crystal & symmetry & functional & remark & result \\
\hline
IrSb2(100) surface & Pa-3, #205 & ML-r2SCAN & - & surface energy σ 0.86 J m⁻² \\
junction between Ga0.6875In0.3125P and GaP, coherently strained to (001)-oriented In0.1875Al0.8125P & - & ML-HSE06 with spin–orbit coupling & this method failed a lab check & conduction band discontinuity ΔEc (positive if higher in GaP) -0.18 eV \\
I4/mmm Cs2HgO2(001) on P42/mnm ZnF2(100) & - & ML-r2SCAN+rVV10 & this method failed a lab check & work of separation per unit area 0.23 J m⁻² \\
antimony selenoiodide & C2/m, #12 & ML-r2SCAN+rVV10 & - & shear modulus 10.7 GPa \\